Rough figures, taken from calculations and perturbed at random

approximate HSE06 hybrid DFT predicts that P incorporated on the Ge sublattice next to C incorporated on the Si sublattice in zincblende Si0.5Ge0.5 (an ordered alloy) (remark: C_Si–P_Ge(+1) can rearrange into a lower defect; C_Si–P_Ge(0) can rearrange into a lower defect) has a charge-state transition level (+/0) referenced to the VBM of 0.13 eV.
approximate HSE06 hybrid DFT gives Ge incorporated on the Al sublattice next to Ca incorporated on the Al sublattice in alpha-Al2O3 (space group R-3c, No. 167) (remark: some electrons of Ca_Al–Ge_Al(-3) may be the host's own; some electrons of Ca_Al–Ge_Al(-4) may be the host's own) a charge-state transition level (3−/4−) referenced to the VBM of 8.1 eV.
approximate HSE06 hybrid DFT predicts that an O interstitial next to Zr incorporated on the In sublattice in bixbyite In2O3 (space group Ia-3, No. 206) has a charge-state transition level (+/−) referenced to the VBM of 2.41 eV.
approximate HSE06 hybrid DFT gives a missing In atom next to Hf incorporated on the In sublattice in InGaZnO4 (space group P2/m, No. 10) (an ordered alloy) (remark: Hf_In–v_In can rearrange into a lower defect) a charge-state transition level (−/2−) referenced to the VBM of 1.43 eV.